| crystal | space group | system | theory | remark | result |
|---|---|---|---|---|---|
| Au(111) on Mg-ended KMgF3(001) (cubic perovskite structure) | - | - | ML-r2SCAN+rVV10 | this method failed a lab check | ideal work of separation 0.48 J/m2 |
| amorphous SrO-SiO2 (40 mol% SiO2, balance SrO) | - | - | ML-r2SCAN+rVV10 | a learned potential made the glass | density 3.87 g/cc |
| GeSi2 | I-4m2 | - | ML-HSE06 | - | estimated VBM–CBM gap 1.08 eV |
| AgScO2 | R-3m | (01-12) facet, from the bulk band edges | ML-HSE06 | - | IP 6.12 eV |
| amorphous Si0.52Sc0.35Mg0.13OxNy (N/(N+O) = 0.34) | - | - | ML-HSE06 | a learned potential made the glass | estimated band gap Eg including band-tail states 4.18 eV |
| amorphous As18Sb32Te50 | - | - | ML-r2SCAN with HSE06's shift | a learned potential made the glass; this method failed a lab check | estimated Tauc gap 0.61 eV |
| LaCoB5O10 | P21/c | - | ML-HSE06 | - | high-frequency dielectric constant ε∞ 3.17 |
| LaAl4 | I4/mmm | (001) facet | ML-r2SCAN | - | electron work function 3.27 eV |
| Al0.375Ga0.625As0.1875Sb0.8125–AlxGa1−xSb (x = 0.4375) heterointerface, coherently strained to (110)-oriented InAs0.9375Sb0.0625 | - | - | ML-HSE06 + SOC | this method failed a lab check | conduction-band offset (Al0.4375Ga0.5625Sb minus Al0.375Ga0.625As0.1875Sb0.8125) 0.27 eV |
| Ir(001) on VB(111) (CrB structure) | - | - | ML-r2SCAN+rVV10 | this method failed a lab check | ideal work of separation 5.75 J/m2 |
| amorphous SnO2-PbO-In2O3 (46.9 mol% PbO and 2 mol% In2O3, balance SnO2) | - | - | ML-r2SCAN+rVV10 | a learned potential made the glass | Young's modulus (Y) 55 GPa |
| β-Al0.75Ga1.25O3/β-Al0.25In0.25Ga1.5O3 on β-Al1.5In0.25Ga0.25O3(001) | - | - | an ML model of a dielectric-dependent hybrid + SOC | this method failed a lab check | valence-band offset (β-Al0.75Ga1.25O3 minus β-Al0.25In0.25Ga1.5O3) -0.11 eV |